Source of all values: a machine-learned model estimating the named method's output, not calculations or measurements. Some random noise has been added.

Using ML-predicted HSE06, we find that the complex binding energy for neutral defects (isolated defects minus complex) for a nearest-neighbor P_Ge–Se_Si pair in zinc blende SiGe (an ordered alloy) is 1.0 eV.
The ML-predicted HSE06 functional places the binding energy E_b (neutral defects, > 0 is attractive) for a nearest-neighbor Y_{Ge}–Nb_{Ge} pair in α-Ge at about 2.8 eV.
The predicted pairing energy (neutral pair from neutral constituents, energy released on pairing) for Ni on Si's site next to interstitial B in zinc-blende SiGe (F-43m, an ordered alloy), using ML-predicted HSE06, is 3.8 eV.
Density functional theory with ML-predicted HSE06 puts the total neutral-cluster binding energy for a vacancy decorated with one Zn and three Sn on adjacent substitutional sites in elemental silicon (Si) at 4.6 eV.
Property: association energy for neutral defects (positive if bound); system: Ta_Si–Mn_i in zinc-blende Si0.5Ge0.5 (ordered alloy phase); ML-predicted HSE06 value: 1.66 eV.
For the complex formed when an extra Ti atom between lattice sites joins the dopant-decorated vacancy InV in diamond-cubic Ge (Fd-3m) (remark: all defects neutral), the incremental interstitial binding energy expected from ML-predicted HSE06 is 2.2 eV.
With ML-predicted HSE06, the overall binding energy for the dopant-decorated vacancy Al2Bi2V in elemental silicon-I (remark: all defects neutral) is about 5.9 eV.
With exchange and correlation described by ML-predicted HSE06, the binding energy (positive = bound) for neutral pair from neutral constituents for a Zr–Al defect pair (Zr_Si–Al_Ge) in zinc-blende Si₀.₅Ge₀.₅ (F4̄3m, alloy in an ordered configuration) is 0.4 eV.
Based on ML-predicted HSE06, the association energy (neutral defects, > 0 is attractive) for B on Si's site next to Hf on Si's site in diamond cubic Si (Fd-3m) is estimated at about 0.7 eV.
In the ML-predicted HSE06 description of B on the Ge site paired with Au on the Ge site in zincblende SiGe (ordered alloy), the binding energy (positive if they attract) (between neutral defects) is 0.22 eV.
According to ML-predicted HSE06, the binding energy (positive if they attract) (between neutral defects) for a defect pair of a barium-for-silicon substitution and a ruthenium-for-silicon substitution in zinc-blende SiGe (chemically ordered alloy) equals 0.9 eV.
Q: What is the ML-predicted HSE06 trapping energy (energy released when the neutral cluster binds one more neutral interstitial) for the complex formed when a single C interstitial joins the vacancy-dopant cluster N4V in diamond-cubic Ge (Fd-3m)? A: 2.87 eV.
In this work, the association energy for neutral pair from neutral constituents (positive = bound) for Cu on Si's site next to interstitial Co in zinc-blende SiGe (F-43m, an ordered alloy) at the ML-predicted HSE06 level is about 1.72 eV.
For Hf_Ge–Si_Ge in diamond-cubic Ge (Fd-3m), the association energy (> 0 is attractive) for neutral pair from neutral constituents at the ML-predicted HSE06 level of theory is 0.3 eV.
The E_bind (isolated defects minus complex) for neutral defects that ML-predicted HSE06 assigns to the complex formed by Li on a lattice site and Mn at an interstitial site in diamond-cubic germanium (Fd-3m) is about 2.9 eV.
For reference, the ML-predicted HSE06 binding energy (positive if they attract) (between neutral defects) for Pt on Si's site next to Zn on Si's site in zinc-blende SiGe (F-43m, an ordered alloy) is 0.5 eV.
With ML-predicted HSE06, the complex binding energy (positive = bound) for neutral defects for the Au–Zr complex (Au_i–Zr_i) in Si-I is 1.49 eV.
Property: incremental binding energy (separate cluster and interstitial minus the combined complex, all neutral); system: a complex of one vacancy and three In on adjoining lattice sites in diamond cubic silicon with the B interstitial attached; ML-predicted HSE06 value: 3.42 eV.
